None of the values below was calculated or measured; each is a machine-learned estimate of what the named method would yield. Some random noise has been added.

We report the ML-estimated r2SCAN+rVV10 film-substrate work of separation (including relaxation, with the impurity remaining on the surface where it is more stable) for Os(0001) deposited over 3/4 ML of S on Co2Si-type Ni2Si(210) (remark: this method has passed no lab check, and failed one on pairs that react) as 1.9 J/m².
In this work, the work of adhesion (energy per area to part the interface into relaxed surfaces, leaving the impurity where the energy is lower) for the CuAu(101)/YOF(0001) (rhombohedral oxyfluoride structure) interface after the addition of S at an areal density of 11.3 nm^-2 (remark: this method failed a lab check: a work of adhesion's change between two substrates) at the ML-estimated r2SCAN+rVV10 level is about 0.4 J/m2.
Property: work of adhesion (energy per area to part the interface into relaxed surfaces, leaving the impurity where the energy is lower); system: a layer of Ag(111) on a substrate of orthorhombic perovskite-type LaInO3(010) with 5.9 atoms of O per square nanometre sandwiched between them (remark: not checked against measurements); ML-estimated r2SCAN value: 1.6 J/m².
If you need the relaxed separation work for a film of Bi(0001) on TaN-ended tungsten carbide-type TaN(10-11) with 6.9 O atoms per square nanometre at the interface (remark: not checked against measurements), ML-estimated r2SCAN gives about 0.1 J/m².
For the work of separation (relaxed separated slabs minus the joined interface, per unit area, with the impurity on its preferred side) for the CuPd(110)/PtCoO2(11-20) (delafossite structure) junction incorporating 3.5e14 atoms/cm² of O (remark: not checked against measurements), the ML-estimated r2SCAN value is about 1.94 J/m².
What does ML-estimated r2SCAN give for the film-substrate work of separation (including relaxation, with the impurity remaining on the surface where it is more stable) of Pd(001) on Sr-ended orthorhombic perovskite-type SrSnO3(010) with N at 10.7 atoms per nm² where the two meet (remark: not checked against measurements)? 0.1 J/m2.
Turning to Cr(110)/rock salt-type VC(110) with Mg at an areal density of 9.6 nm^-2 between film and substrate (remark: this method has passed no lab check, and failed one on pairs that react), the ML-estimated r2SCAN+rVV10 separation energy per unit area (after relaxation, impurity kept on the side that minimizes the energy) amounts to 2.4 J/m2.
